Output of a DFT surrogate for possibly hypothetical materials (not first-principles results)

We ran ML-r2SCAN+rVV10 on a learned potential's paths on Se migration by the interstitial mechanism in CdMgSe2 in P-4m2 (path: the easiest) and found that its migration barrier is 0.38 eV.
When S diffusion via vacancies in AuAg3S2 in No. 166 (ion charge: -2, path: the easiest) is calculated with ML-r2SCAN on a learned potential's paths, the migration barrier is 0.76 eV.
When diffusion of interstitial H in K2OHBr in No. 11 (ion charge: 2, path: the easiest) is calculated with ML-HSE06 on a learned potential's paths, the migration barrier is 0.27 eV.
We ran ML-HSE06 on a learned potential's paths on diffusion of interstitial Na in Mn2Na14O9 in No. 147 (ion charge: 1, path: the easiest) and found that its migration barrier is 0.67 eV.
When diffusion of interstitial Ge in Rb2Ge4O7 in No. 164 (ion charge: 2, path: the easiest) is calculated with ML-r2SCAN on a learned potential's paths, the migration barrier is 0.82 eV.
When O migration by the vacancy mechanism in La(IO3)3 in Cc (charge: -2, path: the easiest) is calculated with ML-HSE06 on a learned potential's paths, the migration barrier is 0.62 eV.
We ran ML-r2SCAN on a learned potential's paths on Sc migration by the vacancy mechanism in Sc3InSbPd2 in P-31m (path: the easiest) and found that its migration barrier is 1.11 eV.
We ran ML-HSE06 on a learned potential's paths on Ag diffusion via vacancies in AlMg2AgS4 in No. 121 (ion charge: 1, path: the easiest) and found that its migration barrier is 1.30 eV.
We ran ML-r2SCAN on a learned potential's paths on O diffusion via vacancies in Fe2O3 (ferric oxide) in No. 60 (ion charge: -2, path: the easiest) and found that its migration barrier is 1.00 eV.
When Ba migration by the vacancy mechanism in Ba5Ta4O15 in P-3m1 (charge: 2, path: the easiest) is calculated with ML-HSE06 on a learned potential's paths, the migration barrier is 1.03 eV.
We ran ML-r2SCAN on a learned potential's paths on Cu diffusion via vacancies in Au2Cu6Ga6Sc3Y3 in No. 189 (path: the easiest) and found that its migration barrier is 1.35 eV.
When Ga migration by the interstitial mechanism in Ga2SbAs in P-4m2 (path: the easiest) is calculated with ML-r2SCAN+rVV10 on a learned potential's paths, the migration barrier is 0.58 eV.